Learned estimates of DFT results for known or invented materials

| formula | symmetry | system | method | energy cost of swapping two nearby atoms [eV] |
|---|---|---|---|---|
| Mn7Al45 | C2/m | Al and Mn on each other's sites, charge: 0 | ML-r²SCAN | 0.94 |
| Os$_{9}$S$_{16}$Se$_{8}$W$_{3}$ | C2/c, no. 15 | osmium–tungsten anti-site defect pair, charge: 0 | ML-r2SCAN+rVV10 | 0.47 |
| Cu$_{3}$Ni$_{2}$Y$_{2}$ | C2/m, no. 12 | yttrium–copper anti-site defect pair, charge: 0 | ML-r²SCAN | 2.09 |
| CePt$_{2}$Sb$_{2}$ | P4/nmm, no. 129 | platinum–antimony anti-site defect pair, charge: 0 | ML-r²SCAN | 1.99 |